Output of a DFT surrogate for real and hypothetical materials (not simulated directly):

[ML-r²SCAN+rVV10 with HSE06 band edges] ML GaS/As(01-12) interface (remark: this method failed a lab check): φ_Bn = 0.88 eV